Estimates from a network trained on simulations for known or invented materials (not first-principles results)

Calculations on hexagonal HgGa2Bi2 in #187 with ML-r²SCAN+rVV10 yield a G-modulus of 9 GPa.
Calculations on orthorhombic Ti12Ga3C4 in #25 with ML-r2SCAN meta-GGA yield a G-modulus of 91 GPa.
Calculations on tetragonal Zr6TiCu9Sb5 in #83 with ML-r2SCAN meta-GGA yield a G-modulus of 56 GPa.
With ML-r²SCAN+U, we obtain for rhombohedral GaAuF6 in #148 a G-modulus of 28 GPa.
Calculations on Ti5AlSb2 in I4/mcm with ML-r2SCAN meta-GGA yield a G-modulus of 71 GPa.
Calculations on tetragonal ZrV3In2Pd18 in #123 with ML-r2SCAN meta-GGA yield a G-modulus of 74 GPa.
Calculations on tetragonal Pd5Cu2Sn in #139 with ML-r2SCAN meta-GGA yield a G-modulus of 53 GPa.
With ML-r2SCAN meta-GGA, we obtain for ZnAlON in P3m1 a G-modulus of 85 GPa.
Calculations on tetragonal Nb4Rh5Bi5 in #82 with ML-r2SCAN meta-GGA yield a G-modulus of 48 GPa.
Calculations on orthorhombic Sc2ZrNi4Ge4 in #71 with ML-DFT (PBEsol) yield a G-modulus of 88 GPa.
Calculations on monoclinic Ca4Hf2Ge2Pt2Au7 in #10 with ML-r2SCAN meta-GGA yield a G-modulus of 36 GPa.
Calculations on monoclinic YMgIn8AsC in #14 with ML-r2SCAN meta-GGA yield a G-modulus of 18 GPa.